Properties predicted by machine learning for known or invented materials (not simulated directly):

When monoclinic YZr2TaO8(011) surface [P2/c] is calculated with ML-r²SCAN, the surface energy is 1.2 J/m2. We ran ML-r²SCAN on an amorphous SiO2/HfO2 stack with an oxide layer whose cations are 75% gadolinium and 25% scandium (remark: a learned potential made the glass; this method failed a lab check; the HfO2 is largely crystalline) and found that its threshold shift is -0.38 V. When triclinic Rh8Mg13Ge7 [P-1] is calculated with ML-r²SCAN, the estimated band gap is 0.0 eV. When Ge-site Al (AlGe) in monoclinic Cu2GeO3 [Cc] is calculated with an ML model of the study of a defect (r²SCAN, against HSE06's band edges) (remark: further charges may be stable), the defect's formation energy in mid-gap, under the growth that favours it is 0.2 eV.